Machine-learning estimates, not calculations

cubic TmIn3(100) with a tetragonal YB4(001) overlayer by ML-predicted r2SCAN+rVV10 → work of separation 2.76 J m⁻²
tetragonal MgGeP2(001) with a hexagonal BaAg5(10-10) overlayer by ML-predicted r2SCAN+rVV10 (remark: this method failed a lab check: work of separation) → work of separation 1.72 J m⁻²
rhombohedral KLaS2(10-14) with a cubic Ag(111) overlayer by ML-predicted r2SCAN+rVV10 (remark: this method failed a lab check: work of separation) → work of separation 0.64 J m⁻²
Ir(001) deposited on Hf-terminated HfB2(0001) (aluminium diboride structure) by ML-predicted r2SCAN+rVV10 (remark: this method has passed no lab check, and failed one on pairs that react) → work of separation 7.08 J m⁻²
orthorhombic SrSn(010) with a cubic ScS(100) overlayer by ML-predicted r2SCAN+rVV10 → work of separation 0.57 J m⁻²
hexagonal NiAs(10-10) with a tetragonal MoSi2(101) overlayer by ML-predicted r2SCAN+rVV10 → work of separation 2.17 J m⁻²
tetragonal CuGaS2(101) with a cubic DyH2(111) overlayer by ML-predicted r2SCAN+rVV10 (remark: this method failed a lab check: work of separation) → work of separation 1.52 J m⁻²
orthorhombic SrZnO2(001) with a trigonal Co2AlSi2(0001) overlayer by ML-predicted r2SCAN+rVV10 (remark: this method failed a lab check: work of separation) → work of separation 1.77 J m⁻²
cubic Ir(111) with a cubic Ti3AlN(110) overlayer by ML-predicted r2SCAN+rVV10 → work of separation 5.81 J m⁻²
cubic TaRuSb(110) with a cubic NiSi2(110) overlayer by ML-predicted r2SCAN+rVV10 (remark: this method failed a lab check: work of separation) → work of separation 2.68 J m⁻²
cubic CdO(100) with a monoclinic TaSb2(001) overlayer by ML-predicted r2SCAN+rVV10 (remark: this method failed a lab check: work of separation) → work of separation 2.33 J m⁻²
hexagonal LaSeF(10-12) with an orthorhombic Cr3C2(001) overlayer by ML-predicted r2SCAN+rVV10 (remark: this method failed a lab check: work of separation) → work of separation 1.9 J m⁻²
Pm-3m TlCl(110) on I4/mmm Rb2HgO2(110) by ML-predicted r2SCAN+rVV10 → work of separation 0.48 J m⁻²
tetragonal Cu2ZnSnS4(001) with a cubic MgAg(100) overlayer by ML-predicted r2SCAN+rVV10 (remark: this method failed a lab check: work of separation) → work of separation 1.92 J m⁻²
P42/mnm IrO2(101) on P63/mmc MoS2(0001) by ML-predicted r2SCAN+rVV10 (remark: this method failed a lab check: work of separation) → work of separation 0.48 J m⁻²
P63/mmc Co(10-10) on P63/mmc Mg(10-10) by ML-predicted r2SCAN+rVV10 → work of separation 2.76 J m⁻²
Fm-3m HoAs(100) on I4/mmm In(101) by ML-predicted r2SCAN+rVV10 → work of separation 0.88 J m⁻²
orthorhombic Cu3Ge(001) with a tetragonal Mo2N(100) overlayer by ML-predicted r2SCAN+rVV10 → work of separation 2.78 J m⁻²
cubic FeNi3(111) with a cubic CoSi(110) overlayer by ML-predicted r2SCAN+rVV10 → work of separation 3.73 J m⁻²
tetragonal NdSF(001) with a monoclinic CoGe(001) overlayer by ML-predicted r2SCAN+rVV10 (remark: this method failed a lab check: work of separation) → work of separation 1.61 J m⁻²
cubic FeCo(110) with a hexagonal ZrNi3(10-10) overlayer by ML-predicted r2SCAN+rVV10 → work of separation 4.27 J m⁻²
Fd-3m Ca2Ta2O7(100) on I41/amd TiO2(112) by ML-predicted r2SCAN+rVV10 → work of separation 1.37 J m⁻²
cubic Fe(100) with a hexagonal MoN(10-11) overlayer by ML-predicted r2SCAN+rVV10 → work of separation 3.81 J m⁻²
Cu(001) deposited on BaO(110) (rock salt structure) by ML-predicted r2SCAN+rVV10 (remark: this method failed a lab check: a work of adhesion's change between two substrates) → work of separation 1.1 J m⁻²